Estimates, from a fitted model

ML-estimated formation enthalpy [eV atom⁻¹]
Cr5Mg2PS12 -0.97
CoGe3 -0.11
Ir3Mg3RbF19 -2.49
Na10Hf2ErAs7 -0.75
CaHI3 -1.20
Sn3Cu6Fe5S14 -0.52
cadmium orthotellurate -1.39
CoAs2.87O0.05 -0.26